Surrogate-model predictions

- α-Th(100)/L12 ScRh3(100) stack: surrogate r2SCAN+rVV10 W_sep 4.8 J m⁻²
- I41md TaP(101) on P63/mmc MoSe2(0001): surrogate r2SCAN+rVV10 (remark: this method failed a lab check: work of separation) W_sep 0.5 J m⁻²
- Cd(0001) coating on K-ended cubic perovskite-type KMgF3(001): surrogate r2SCAN+rVV10 (remark: this method failed a lab check: a work of adhesion's change between two substrates) W_sep 0.3 J m⁻²
- P42/mnm RuO2(110) on Fd-3m Lu2Ti2O7(100): surrogate r2SCAN+rVV10 (remark: this method failed a lab check: work of separation) W_sep 1.2 J m⁻²
- hexagonal MnAs(10-10)/trigonal Ta2C(01-11) stack: surrogate r2SCAN+rVV10 W_sep 2.6 J m⁻²
- Os(0001) coating on fluorite-type SrF2(110): surrogate r2SCAN+rVV10 (remark: this method failed a lab check: a work of adhesion's change between two substrates) W_sep 0.5 J m⁻²
- trigonal HfS2(0001)/rhombohedral Sb2Te2Se(0001) stack: surrogate r2SCAN+rVV10 W_sep 0.2 J m⁻²
- P63/mmc Zr2InN(0001) on Pm-3m PrB6(111): surrogate r2SCAN+rVV10 W_sep 3.5 J m⁻²
- CsCl-type NdCd(111)/cubic ZrRh3(111) stack: surrogate r2SCAN+rVV10 W_sep 3.6 J m⁻²
- cubic Ni3Ge(111)/NaCl-type ThGe(100) stack: surrogate r2SCAN+rVV10 W_sep 2.9 J m⁻²
- La(001) coating on molybdenum disilicide-type WSi2(001): surrogate r2SCAN+rVV10 (remark: this method has passed no lab check, and failed one on pairs that react) W_sep 3.3 J m⁻²
- Pm-3m YAg(110) on Im-3m Nb(111): surrogate r2SCAN+rVV10 W_sep 2.7 J m⁻²